Estimates, from a fitted model

# ML-estimated fusion temperature [K]; ML-estimated hardness [HV]; ML-estimated elastic modulus [GPa]
Zr0.7857Hf0.0243Se2: 1562 202 54
AlZn3P3: 1437 579 117
TmCoC2 (space group Amm2, No. 38): 1952 1070 248